Machine-learning estimates, not calculations

{"compound": "tetragonal Ta2B(101)/tetragonal FePd(101) interface", "method": "estimated r²SCAN+rVV10", "work of separation [J/m²]": 4.1}
{"compound": "tetragonal TaO2(100)/hcp Er(10-10) interface", "method": "estimated r²SCAN+rVV10", "work of separation [J/m²]": 3.1}
{"compound": "Fd-3m LuIr2(110) on Pnma Cr3C2(001)", "method": "estimated r²SCAN+rVV10", "work of separation [J/m²]": 4.7}
{"compound": "cubic SrZrO3(100)/cubic AlAs(100) interface", "method": "estimated r²SCAN+rVV10", "work of separation [J/m²]": 1.9}
{"compound": "P-3m1 SiTe2(0001) on R-3m KSmS2(10-14)", "method": "estimated r²SCAN+rVV10", "remark": "this method failed a lab check: work of separation", "work of separation [J/m²]": 0.3}
{"compound": "hexagonal ScB2(11-20)/cubic LuRh2(100) interface", "method": "estimated r²SCAN+rVV10", "work of separation [J/m²]": 4.4}
{"compound": "tetragonal TiAl3(001)/cubic ZrB12(100) interface", "method": "estimated r²SCAN+rVV10", "work of separation [J/m²]": 4.6}
{"compound": "hexagonal Mg(10-11)/hexagonal CuS(0001) interface", "method": "estimated r²SCAN+rVV10", "work of separation [J/m²]": 1.8}
{"compound": "Fd-3m YPt2(110) on Fm-3m Cu(110)", "method": "estimated r²SCAN+rVV10", "work of separation [J/m²]": 3.4}
{"compound": "orthorhombic PdSi(011)/orthorhombic ScSi(001) interface", "method": "estimated r²SCAN+rVV10", "work of separation [J/m²]": 2.2}
{"compound": "orthorhombic Pt2Ge3(100)/bcc Na(100) interface", "method": "estimated r²SCAN+rVV10", "work of separation [J/m²]": 1.4}
{"compound": "cubic LaSn3(100)/D022 NbGa3(101) interface", "method": "estimated r²SCAN+rVV10", "work of separation [J/m²]": 2.2}